Rough figures, taken from calculations and perturbed at random.

The entry for Bi incorporated on the As sublattice at the In$_{0.5}$Al$_{0.5}$As-on-In$_{0.5}$Ga$_{0.5}$As(001) interface (1.44×10¹⁴ per cm²) records the approximate HSE06 hybrid DFT change in band lineup (In$_{0.5}$Al$_{0.5}$As minus In$_{0.5}$Ga$_{0.5}$As) as 0.00 eV.
For a system consisting of a pair made of a Zr-for-La substitution and a Si-for-La substitution (Zr$_\text{La}$–Si$_\text{La}$) in hexagonal lanthanum sesquioxide (P-3m1) (remark: the host may rearrange around Si_La–Zr_La(0)), the approximate PBE0 association energy ((Si$_\text{La}$-Zr$_\text{La}$)$^{0}$ from Si$_\text{La}^{-1}$ + Zr$_\text{La}^{+1}$, positive means attraction) is 1.01 eV.
Our approximate r2SCAN meta-GGA estimate of the 2D migration barrier in the (0 0 1) plane for diffusion of the C$_\text{O}$-V$_\text{O}$ complex in La$_{2}$O$_{3}$ (lanthanum sesquioxide) (P-3m1, hexagonal, net charge 0) is 1.09 eV.
Estimated association energy (neutral defects, positive means attraction) for a pair made of a Mg-for-In substitution and a Hf-for-In substitution (Mg$_\text{In}$–Hf$_\text{In}$) in cubic diindium trioxide (approximate HSE06 hybrid DFT): 2.36 eV.
Within approximate HSE06 + SOC, the conduction band lineup (Hg$_{0.3125}$Zn$_{0.6875}$S measured from Ge) for the interface of Ge with Zn$_{0.6875}$Hg$_{0.3125}$S, coherently strained to (110)-oriented GaAs (remark: this method failed a lab check: barrier for electrons) comes to about -0.44 eV.
Next is the Si$_{0.75}$Ge$_{0.25}$/Si(001) heterojunction with S on an interfacial Ge or Si site (1.69×10¹⁴ per cm²) (remark: the alloy is an ordered stand-in), where approximate r2SCAN meta-GGA puts the energy at the substitutional site in the sixth Si atomic layer relative to the main interface site at about 0.04 eV.
We consider a pair made of the S vacancy and a C-for-S substitution (V$_\text{S}$–C$_\text{S}$) in molybdenite (moly disulfide) (P6$_{3}$/mmc), for which the approximate HSE06 hybrid DFT association energy (neutral defects, positive means attraction) is 1.5 eV.
The approximate r2SCAN meta-GGA result for the Arrhenius activation energy for diffusion of diffusion of the Si$_\text{Nb}$-V$_\text{Nb}$ complex in Nb (columbium) (Im-3m, bcc) is 3.5 eV.
Question: For In0.4375Al0.5625As0.75Sb0.25/In0.375Al0.3125Ga0.3125As on AlP0.375Sb0.625(110), what is the valence band lineup (In$_{0.4375}$Al$_{0.5625}$As$_{0.75}$Sb$_{0.25}$ measured from In$_{0.375}$Al$_{0.3125}$Ga$_{0.3125}$As) in approximate HSE06 + SOC? Answer: 0.1 eV.
The approximate r2SCAN meta-GGA prediction for the ΔE (substituting for Si in bulk Si$_{0.5}$Ge$_{0.5}$, relative to the main interface site) of Te in place of Ge or Si at the interface of Si0.5Ge0.5 on Si(111) (1.95×10¹⁴ per cm²) (remark: the alloy is an ordered stand-in) is about 0.2 eV.
For a system consisting of F on O's site next to Ga on Al's site in alpha-Al2O3 (R-3c), the approximate HSE06 hybrid DFT metastable (0/−1) level's depth below the conduction band minimum is about 1.58 eV.
The approximate HSE06 hybrid DFT data give the barrier to migration in the [0 0 1] direction for In interstitial migration in HfSiO$_{4}$ (hafnium(IV) silicate) (I4$_{1}$/amd, zircon-type, triply positive) as about 0.67 eV.
Here the association energy (Fermi energy at the conduction band edge, positive means attraction) for S on P's site next to Zn on Ga's site in zinc-blende GaP (F-43m) is given by approximate HSE06 hybrid DFT as about 0.43 eV.
With approximate HSE06 hybrid DFT, the (+1/0) level's depth below the conduction band minimum for a pair made of a P-for-Ge substitution and an As-for-Si substitution (P$_\text{Ge}$–As$_\text{Si}$) in zinc-blende SiGe (an ordered alloy) (remark: As_Si–P_Ge can rearrange into a lower defect) is about 0.3 eV.
What does approximate HSE06 hybrid DFT give for the association energy (Fermi energy at the conduction band edge, positive means attraction) of a pair made of interstitial H and a Zr-for-Al substitution (H$_\text{i}$–Zr$_\text{Al}$) in alpha-aluminum(III) oxide (R-3c)? about 0.96 eV.
We consider diffusion of the In$_\text{Mo}$-V$_\text{Mo}$ complex in Mo (molybdenum) (Im-3m, bcc), for which the approximate r2SCAN meta-GGA E$_{b}$(sol–vac) (attraction positive) is about 0.64 eV.
